Approximate values from a learned model for possibly hypothetical materials.

At the ML-HSE level, Hg2CdS3 in Cc shows an estimated band gap Eg of 0.90 eV.
At the ML-HSE level, SbTaO₅ in Pbcm shows an estimated band gap Eg of 3.97 eV.